compound, theory, free energy of segregation to grain boundaries [eV]
Pd dissolved in Ta at 400 K, ML-DFT (r2SCAN), -0.58
Zr dissolved in Mo at 900 K, ML-DFT (r2SCAN), -0.58
Si dissolved in Co at 800 K, ML-DFT (r2SCAN), -0.28
Ni in Mo at 400 K, ML-DFT (r2SCAN), -1.24
Rh in Mo at 700 K, ML-DFT (r2SCAN), -1.24
Y in Pd at 900 K, ML-DFT (r2SCAN), -0.38
V in Ru at 650 K, ML-DFT (r2SCAN), -0.18
Tl dissolved in Ag at 600 K, ML-DFT (r2SCAN), -0.24
I in Cu at 400 K, ML-DFT (r2SCAN), -1.32
I dissolved in Ta at 450 K, ML-DFT (r2SCAN), -1.27
N dissolved in W at 700 K, ML-DFT (r2SCAN), -2.81
Cd impurity in HCP Co at T = 850 K, ML-DFT (r2SCAN), -0.58
Re dissolved in Ni at 750 K, ML-DFT (r2SCAN), -0.16
Tc in Au at 900 K, ML-DFT (r2SCAN), -0.10
Ba in Al at 400 K, ML-DFT (r2SCAN), -2.27
Cd dissolved in Pt at 750 K, ML-DFT (r2SCAN), -0.19
Ru dissolved in Al at 500 K, ML-DFT (r2SCAN), -0.48
Cl dissolved in Pd at 450 K, ML-DFT (r2SCAN), -0.90
Br dissolved in Al at 650 K, ML-DFT (r2SCAN), -1.62
Te dissolved in Al at 550 K, ML-DFT (r2SCAN), -1.09
Co dissolved in Mo at 500 K, ML-DFT (r2SCAN), -1.07
Ca in Al at 800 K, ML-DFT (r2SCAN), -1.06
Be dissolved in Ta at 500 K, ML-DFT (r2SCAN), -1.78